1. Cs3Sm2AlGe2O11 in C2/c, (001) surface: ML-r2SCAN+rVV10 (remark: 4f levels left out) ionisation energy 4.2 eV
2. Zn3GaCo2Au16 in R-3m, no. 166: ML-DFT (r2SCAN) ω_p 5.0 eV
3. Sr2TaNbO6 in Fm-3m, no. 225, (100) face: ML-RPBE OOH adsorption energy (RPBE) 1.6 eV
4. largely disordered Tc3Zr on amorphous SiO2: ML-DFT (r2SCAN) (remark: a learned potential made the glass) unrelaxed work of adhesion 2.5 J/m^2
5. Er(IO3)3 in P2_1/c, no. 14, neutral O vacancy (VO), in the oxygen-rich limit: ML-DFT (r2SCAN) energy of formation 1.7 eV
6. Mo3Ga on c-BN(110): ML-DFT (r2SCAN) energy per unit interface area 4.0 J/m^2
7. Sr2B2S5 in P1, S migration by the interstitial mechanism, path: the easiest: ML-r2SCAN+rVV10 on a learned potential's paths activation energy for migration 0.6 eV
8. amorphous HfO2/Ta2O5-doped ZrO2 (11.3 mol% HfO2 and 2.6 mol% Ta2O5): ML-r2SCAN+rVV10 (remark: a learned potential made the glass) modulus of elasticity 139 GPa
9. BaTiO3 in R-3, no. 148, Ti antisite on the Ba site (TiBa), at the allowed chemical potentials that minimize its formation energy: ML-r2SCAN with HSE06 band edges (remark: further charges may be stable) defect formation energy at mid-gap -0.9 eV
10. amorphous HfO2-ZrO2-P2O5-PbO (19.4 mol% ZrO2, 11.8 mol% PbO and 7.5 mol% P2O5, balance HfO2): ML-r2SCAN+rVV10 (remark: a learned potential made the glass) formation energy per atom -3.3 eV per atom
11. amorphous Hf56Al39Ca5 oxide: ML-r2SCAN with HSE06's shift (remark: a learned potential made the glass; this method failed a lab check) estimated Tauc optical gap 5.7 eV
12. Ba5Ge3H in I4/mcm, no. 140: ML-DFT (r2SCAN) ω_p 1.2 eV
13. NiZn7O8 in Cm, no. 8: ML-DFT (r2SCAN) mean linear CTE at 300 K 4 ×10⁻⁶ K⁻¹
14. Ca2ZrSe4 in C2/m, no. 12, (20-3) face, from the bulk band edges: ML-DFT (r2SCAN) ionisation energy 5.2 eV
15. a-PTaO5/InP interface: ML-r2SCAN with hybrid band edges (remark: a learned potential made the glass; this method failed a lab check) conduction band offset (CBO, barrier for electrons) 2.3 eV
16. Nb(110)/MgAl2Se4(0001) stack: ML-r2SCAN+rVV10 with HSE06 band edges (remark: this method failed a lab check) electron Schottky barrier 0.3 eV
17. amorphous Se55Te29Si13Ga3: ML-r2SCAN+D3 (remark: a learned potential made the glass) formation energy per atom -0.2 eV per atom
18. RaPdO2 in Cmcm, no. 63: ML-DFT (r2SCAN) (remark: without LO-TO splitting) highest phonon wavenumber at q = 0 (without LO–TO splitting) 552 cm-1
19. Ba6PtAu5 in Cmmm, no. 65, neutral Pt vacancy (VPt), in the platinum-rich limit: ML-DFT (r2SCAN) energy of formation 1.3 eV
20. BaSrGeNbO6 in F-43m, no. 216, (110) face: ML-DFT (r2SCAN) work function φ 3.4 eV
21. Ca2BiSb in R3m, no. 160, migration of the Sb vacancy, path: the easiest: ML-r2SCAN+rVV10 on a learned potential's paths activation energy for migration 1.1 eV
22. Sr6Zn3In3Ni4Pd2 in Ibam: ML-DFT (r2SCAN) ω_p 2.8 eV
23. PdRh6P4 in P-6m2, no. 187: ML-DFT (r2SCAN) G 63 GPa
24. a-Al2O3 with a crystalline Nb3TaN4 metal gate: ML-DFT (r2SCAN) (remark: a learned potential made the glass; this method failed a lab check) metal gate effective work function 4.9 eV